Neural-network predictions for known or invented materials.

compound; space group; case; theory; remark; result
La2 N2 Pd1; No. 139; -; ML-r2SCAN; -; shear modulus 53 GPa
Cs1 Cu1 Hf1 S3; No. 62; -; ML-r2SCAN; without LO-TO splitting; highest zone-center phonon frequency 349 cm-1
Ho1 Mg4 O6 V1; No. 4; -; ML-r²SCAN+U; -; mean electron effective mass 0.6 m_e
GeSb2Te4; R3m; N on Te's site; ML-r²SCAN+rVV10 with HSE06 band edges; further charges may be stable; transition level above valence band (0/-1) 0.0 eV
SiO2/HfO2 (amorphous, oxide dipole layer with Th/Gd = 75/25); -; -; ML-r2SCAN; "a learned potential made the glass; this method failed a lab check; the HfO2 is largely crystalline"; threshold shift -0.40 V
InAs/GaAs0.1875P0.8125 heterojunction, pseudomorphic on GaAs(110); -; -; ML-HSE06 + SOC; this method failed a lab check; hole barrier from the first layer into the second 0.7 eV
Ca2 P3 Pt4(118) slab; No. 119; -; ML-RPBE; -; adsorption energy of C by RPBE 3.0 eV
non-crystalline Ti0.5La0.23Y0.2Al0.07O1.75; -; -; ML-r²SCAN with HSE06's shift; "a learned potential made the glass; this method failed a lab check"; estimated Tauc gap 4.4 eV
β-Ga2O3(100) with an ErZn12 overlayer; -; -; ML-r2SCAN; -; interface energy -0.9 J/m²
NbInBiSF9; P-1; -; ML-r2SCAN; -; hole mass 5 m_e
Au8 Gd1 Sc7 Se16; No. 166; -; ML-r²SCANh; -; static dielectric constant 13
Ba1 F5 Gd1; No. 15; -; ML-r2SCAN; -; hole mass 11 m_e
Mg2SrTeO6; Fm-3m; (111) surface, from the bulk band edges; ML-r2SCAN; -; ionization energy 4.9 eV
Ag2 Al7 Ba3; No. 166; -; ML-r2SCAN; -; formation energy -0.2 eV/atom
Hf1 Mn1 Te4; No. 187; neutral V_Mn, Mn-rich limit; ML-r²SCAN+rVV10; -; formation energy 2.4 eV
Sc2TiVO6; R3; -; ML-r²SCAN+U; -; mean electron effective mass 8 m_e
Al9 Co4 Fe2 Nb2 Zr1; No. 123; -; ML-r2SCAN; -; formation energy -0.4 eV/atom
non-crystalline Zr0.43N0.57; -; -; ML-r2SCAN; "a learned potential made the glass; the modulus is about 15% above a fully relaxed glass's"; Young's modulus 164 GPa
B1 F2 H7 N2 O2 S4; No. 14; -; ML-r²SCAN+rVV10; -; hole mass 7 m_e
ordered Ge0.5Si0.5C(110) slab; No. 115; -; ML-r²SCAN+rVV10; -; surface energy 3.0 J/m2
C11H15BrN4O; P1; -; ML-r²SCAN+rVV10; -; hole mass 9 m_e
Cr1 Mo1 O12 Si3 Te1; No. 100; at T = 300 K; ML-r²SCAN+U; -; isotopically pure lattice thermal conductivity 6 W/(m K)
B7 Cl1 Co3 O13; No. 161; -; ML-r²SCAN+U and HSE06; -; electronic permittivity 3.2
Al2 Ge1 O6 Sr1; No. 146; -; ML-r²SCAN+U; -; shear modulus 92 GPa